Values estimated by a neural network for possibly hypothetical materials (not first-principles results)

At the ML-HSE06 + spin-orbit coupling level, the Ga0.5In0.5As/In0.6875Ga0.3125As0.625Sb0.375 heterojunction (substrate: GaAs(001)) (remark: this method failed a lab check) shows an E_c(In0.6875Ga0.3125As0.625Sb0.375) - E_c(In0.5Ga0.5As) of 0.0 eV.
According to ML-r2SCAN meta-GGA, Pd and Bi on each other's sites in Ba6Pd3Bi (P21/m) (charge: 0) has a formation energy of a pair of neighbouring anti-site defects of 0.7 eV.
According to ML-r2SCAN meta-GGA, Cu6ZnSn (P-6m2, #187) has an estimated E_gap of 0.0 eV.
At the ML-r2SCAN meta-GGA level, Sr2ErNbO6 (Fm-3m, #225) shows an effective mass of electrons of 0.8 mₑ.
According to ML-r2SCAN+U, lithium calcium aluminum fluoride (LiCAF) (remark: without LO-TO splitting) has a maximum zone-center phonon frequency (no LO-TO splitting) of 652 cm⁻¹.
At the ML-r2SCAN with hybrid band edges level, amorphous Nb0.7Be0.3O2.05 on 4H-SiC (remark: a learned potential made the glass; this method failed a lab check) shows an E_c(Nb0.7Be0.3O2.05) - E_c(4H-SiC) of -0.1 eV.
At the ML-r2SCAN with hybrid band edges level, the a-Al0.6Zr0.4O1.7/GaAs heterojunction (remark: a learned potential made the glass; this method failed a lab check) shows an E_c(Al0.6Zr0.4O1.7) - E_c(GaAs) of 2.0 eV.
At the ML-r2SCAN meta-GGA level, CaZn2CoAg10Ir2 (Pmm2, #25) shows a bulk modulus B of 109 GPa.